rhombohedral NaErS2(0001)/orthorhombic Cs2S3(010) interface by ML-r2SCAN+rVV10 with HSE06 band edges (remark: 4f levels left out) -> conduction band discontinuity ΔE_c (positive if higher in NaErS2) 0.3 eV